## ordered Zn0.75Cd0.25S in I-42m
ML-B3LYP results
electronic permittivity: 5.2

## ordered CdTe0.5Se0.5 in P-4m2
ML-HSE06 results
electronic permittivity: 6.6

## Gd2UO6 in P-3m1
ML-HSE06 results
electronic permittivity: 4.9

## ordered Sr0.75Ca0.25Te in Cmmm
ML-r2SCAN and r2SCAN+rVV10 results
electronic permittivity: 5.5

## Al2TeS4 in I4/m
ML-r2SCAN results
electronic permittivity: 6.5

## Fr3Cs9Np4F28 in Cm
ML-r2SCAN results
electronic permittivity: 2.4

## Sc2TeS2 in Immm
ML-HSE06 results
electronic permittivity: 7.6

## Na3ZnBr5 in I4/mcm
ML-r2SCAN and r2SCAN+rVV10 results
electronic permittivity: 3.0

## Ca2ZnGeS5 in Cmc21
ML-r2SCAN results
electronic permittivity: 6.1

## Hg3SiTe5 in P4/nmm
ML-HSE06 results
electronic permittivity: 11

## LiMgAsSe4 in I-4
ML-HSEsol results
electronic permittivity: 5.2

## PdSiS3 in C2/m
ML-HSE06 results
electronic permittivity: 6.0

## BiHf8Zr7O32 in Cmm2
ML-r2SCAN results
electronic permittivity by r2SCAN: 5.0

## Cs8Zr8P8Se5S35 in P-1
ML-r2SCAN and r2SCAN+rVV10 results
electronic permittivity: 4.6

## NdMoO5 in P21/c
ML-HSE06 results
electronic permittivity: 3.4

## BaSr2MgTe4 in P2/m
ML-HSE06 results
electronic permittivity: 5.9

## Ag3TaTe4 in P-43m
ML-r2SCANh results
electronic permittivity: 6.2

## NiSi3P4 in Pmc21
ML-r2SCAN results
electronic permittivity: 16

## Y3Ta3O6(CuO3)2 in P-62m
ML-HSE06 results
electronic permittivity: 5.1

## La2SnB2O7 in P422
ML-HSE06 results
electronic permittivity: 3.9

## Pr2O2S in I4/mmm
ML-HSE06 results
electronic permittivity: 4.9

## Cu2MgCr4S8 in R-3m
ML-HSE06 results
electronic permittivity: 9

## In2TaO5 in P-1
ML-r2SCAN and PBEsol results
electronic permittivity: 5.8

## CsRbGeI3Cl3 in Fm-3m
ML-r2SCAN results
electronic permittivity by r2SCAN: 3.8

## BaZn3Bi14S25 in Pnma
ML-r2SCAN and r2SCAN+rVV10 results
electronic permittivity: 10

## Ni2P2Se3S3 in P3112
ML-r2SCAN results
electronic permittivity by r2SCAN: 8

## Sr3Ni3S2O12 in Ia-3d
ML-r2SCAN results
electronic permittivity by r2SCAN: 3.8

## PbGa3O6 in R-3
ML-HSE06 results
electronic permittivity: 4.5

## KMgAs in P4/nmm
ML-r2SCAN results
electronic permittivity: 5.9

## RuNbO5 in R-3
ML-HSE06 results
electronic permittivity: 8

## Ga3SiCN3 in Pmn21
ML-HSE06 results
electronic permittivity: 5.4

## Li6PS5At in Cc
ML-HSE06 results
electronic permittivity: 3.9